Machine-learning estimates, not calculations

Formula; Theory; Remark; Work of separation [J m-2]
tetragonal bismuth oxyfluoride (001) covered by rhombohedral Sb2Te2Se(0001); ML-estimated r²SCAN+rVV10; -; 0.29
cubic LaCd(111) covered by L10 NbIr(101); ML-estimated r²SCAN+rVV10; -; 2.72
hexagonal Sc5Ge3(0001) covered by MAX-phase Ti2AlN(0001); ML-estimated r²SCAN+rVV10; -; 3.55
molybdenum disilicide-structured molybdenum disilicide (101) with a lead(111) overlayer; ML-estimated r²SCAN+rVV10; this method has passed no lab check, and failed one on pairs that react; 1.49
P21/m NbSe3(001) on I4/mcm Nb5Si3(100); ML-estimated r²SCAN+rVV10; -; 2.68
cubic barium selenide (100) covered by L10 platinum manganese (101); ML-estimated r²SCAN+rVV10; this method failed a lab check: work of separation; 1.07
Pm-3m Na3OCl(110) on Fm-3m LiI(100); ML-estimated r²SCAN+rVV10; -; 0.3
B20 PdGa(111) covered by monoclinic tantalum diarsenide (10-1); ML-estimated r²SCAN+rVV10; -; 2.02
bcc tungsten(110) covered by hexagonal YCu5(10-10); ML-estimated r²SCAN+rVV10; -; 3.41
cubic LaRu2(100) covered by cubic yttrium monoselenide (100); ML-estimated r²SCAN+rVV10; -; 1.8
orthorhombic Ru2Si(001) covered by hexagonal niobium disilicide (10-10); ML-estimated r²SCAN+rVV10; -; 4.79
β-YSF(10-10) covered by rhombohedral RbHoSe2(10-11); ML-estimated r²SCAN+rVV10; -; 0.52
B20 PdGa(110) covered by titanium disilicide (010) (Cmcm); ML-estimated r²SCAN+rVV10; -; 2.94
cubic TmAu(110) covered by hexagonal Ta2GaC(0001); ML-estimated r²SCAN+rVV10; -; 3.47
Cmcm CrB(111) on I-42d CuPN2(101); ML-estimated r²SCAN+rVV10; this method failed a lab check: work of separation; 2.41
β′-NbRu(101) covered by hexagonal AuSn(10-10); ML-estimated r²SCAN+rVV10; -; 2.69